{"compound": "a-(GeO2)0.57(ZrO2)0.355(Bi2O3)0.075", "method": "ML-r²SCAN+rVV10", "remark": "a learned potential made the glass", "formation energy per atom [eV/atom]": -2.3}
{"compound": "a-Zr46Pd13Ti9N32 (at.%)", "method": "ML-r2SCAN", "remark": "a learned potential made the glass", "formation energy per atom [eV/atom]": -1.2}
{"compound": "a-Sb9Se60S31 (at.%)", "method": "ML-r²SCAN+rVV10", "remark": "a learned potential made the glass", "formation energy per atom [eV/atom]": 0.1}
{"compound": "a-(Ga2O3)0.47(Nb2O5)0.28(P2O5)0.25", "method": "ML-r²SCAN+rVV10", "remark": "a learned potential made the glass", "formation energy per atom [eV/atom]": -2.4}
{"compound": "amorphous As32Se55S13", "method": "ML-r²SCAN+rVV10", "remark": "a learned potential made the glass", "formation energy per atom [eV/atom]": 0.0}
{"compound": "a-P0.45Si0.44La0.11O1.773N0.265", "method": "ML-r²SCAN+rVV10", "remark": "a learned potential made the glass", "formation energy per atom [eV/atom]": -2.6}
{"compound": "a-N40Si35B13H12 (ρ = 1.827 g/cm³)", "method": "ML-r²SCAN+rVV10", "remark": "a learned potential made the glass", "formation energy per atom [eV/atom]": -0.7}
{"compound": "amorphous Si77Ca18B5 oxynitride with 56% N", "method": "ML-r²SCAN+rVV10", "remark": "a learned potential made the glass", "formation energy per atom [eV/atom]": -1.9}
{"compound": "a-Zr32Ta15B6N47 (at.%)", "method": "ML-r2SCAN", "remark": "a learned potential made the glass", "formation energy per atom [eV/atom]": -1.4}
{"compound": "a-(ZrO2)0.49(HfO2)0.41(TiO2)0.1", "method": "ML-r²SCAN+rVV10", "remark": "a learned potential made the glass", "formation energy per atom [eV/atom]": -3.7}
{"compound": "a-Nb0.56Si0.44O2.017N0.175", "method": "ML-r²SCAN+rVV10", "remark": "a learned potential made the glass", "formation energy per atom [eV/atom]": -2.7}
{"compound": "a-(Ta2O5)0.67(Al2O3)0.33", "method": "ML-r²SCAN+rVV10", "remark": "a learned potential made the glass", "formation energy per atom [eV/atom]": -3.1}
{"compound": "amorphous Ti80Y20 oxide", "method": "ML-r²SCAN+rVV10", "remark": "a learned potential made the glass", "formation energy per atom [eV/atom]": -3.5}
{"compound": "amorphous Hf38La31Pb31 oxide", "method": "ML-r²SCAN+rVV10", "remark": "a learned potential made the glass", "formation energy per atom [eV/atom]": -3.1}
{"compound": "a-Ga27Si7Se66 (at.%)", "method": "ML-r²SCAN+rVV10", "remark": "a learned potential made the glass", "formation energy per atom [eV/atom]": -0.5}
{"compound": "amorphous Ta76Fe15La9 oxide", "method": "ML-r²SCAN+rVV10", "remark": "a learned potential made the glass", "formation energy per atom [eV/atom]": -3.0}
{"compound": "a-(Sc2O3)0.3(Al2O3)0.29(P2O5)0.27(B2O3)0.14", "method": "ML-r²SCAN+rVV10", "remark": "a learned potential made the glass", "formation energy per atom [eV/atom]": -3.1}
{"compound": "a-H37C33Si30 (ρ = 2.100 g/cm³)", "method": "ML-r²SCAN+rVV10", "remark": "a learned potential made the glass", "formation energy per atom [eV/atom]": 0.0}
{"compound": "amorphous La33Ti32Ta29Ir6 oxide", "method": "ML-r²SCAN+rVV10", "remark": "a learned potential made the glass", "formation energy per atom [eV/atom]": -3.3}
{"compound": "a-Nb50Ga27Se23 (at.%)", "method": "ML-r²SCAN+rVV10", "remark": "a learned potential made the glass", "formation energy per atom [eV/atom]": -0.4}
{"compound": "amorphous Si49Al32Y19 oxynitride with 8% N", "method": "ML-r²SCAN+rVV10", "remark": "a learned potential made the glass", "formation energy per atom [eV/atom]": -3.0}
{"compound": "a-(Ta2O5)0.351(GeO2)0.554(BaO)0.095", "method": "ML-r²SCAN+rVV10", "remark": "a learned potential made the glass", "formation energy per atom [eV/atom]": -2.6}
{"compound": "a-Hf0.83Zn0.12Si0.05O1.253N0.418", "method": "ML-r²SCAN+rVV10", "remark": "a learned potential made the glass", "formation energy per atom [eV/atom]": -3.0}
{"compound": "a-(Ga2O3)0.342(ZnO)0.376(MgO)0.282", "method": "ML-r²SCAN+rVV10", "remark": "a learned potential made the glass", "formation energy per atom [eV/atom]": -2.1}